Machine-learning estimates, not calculations

estimated HSE06 predicts that a complex of a silicon atom occupying a carbon site and tin in place of one carbon atom in 3C-SiC in F-43m (remark: shallow levels aren't counted) has a +1/0 thermodynamic level (from VBM) of 1.13 eV.
surrogate HSE06 predicts that a complex of As at an O site and N at an O site in α-quartz SiO2 has an energy lowering upon pairing, As_O(+2) + N_O(+1) → As_O–N_O(+3) of 2.23 eV.
ML-estimated HSE06 predicts that the N_i defect directly beside W at a site normally held by In in bixbyite In2O3 in Ia-3 (remark: shallow levels aren't counted) has a transition level for +4/+2 relative to the VBM of 0.57 eV.
ML-r2SCAN gives vacancy-mediated As_N (V_N partner) carrying total charge +3 in Si2N2O in Cmc21 (orthorhombic) a long-range migration barrier of 3.62 eV.
ML-estimated HSE06 predicts that a complex of zirconium in place of one hafnium atom and a Zr_Hf substitution in hafnon, HfSiO4 (remark: shallow levels aren't counted) has a position of the -1/-2 level above the VBM of 6.35 eV.
surrogate HSE06 predicts that a nearest-neighbor pair of substitutional Fe on the B sublattice and an Al_B substitution in cubic BN has a binding energy for Al_B(0) + Fe_B(+2) → Al_B–Fe_B(+2) of 0.09 eV.
ML-estimated r2SCAN predicts that Ag_int in charge state 0 in ZrO2 (monoclinic) has a kinetic barrier to long-range diffusion of 2.01 eV.
surrogate HSE06 gives Nb occupying one In site immediately neighbouring Cu at an interstitial site in CuAu-type InGaAs2 (an ordered alloy) a binding energy (positive if they attract) (Nb_In(0) + Cu_i(+1) → Nb_In–Cu_i(+1)) of 0.29 eV.
ML-HSE06 gives the Ta_Sn-N_i pair in rutile SnO2 (remark: shallow levels aren't counted) a (+3/+2) level measured from the valence band maximum of 0.77 eV.
ML-estimated HSE06 predicts that Lu(i)^+3 in Sc2O3 (bixbyite) has an energy barrier for diffusion (excluding formation) of 2.25 eV.
ML-estimated HSE06 gives a complex of B on the Hf site and a Ti_Hf substitution in monoclinic HfO2 a pair binding energy at total charge +1 of 0.45 eV.
ML-estimated HSE06 gives the B_Ga substitutional defect and B substituting for Ga side by side in wurtzite GaN a pair binding energy at total charge 0 of -0.05 eV.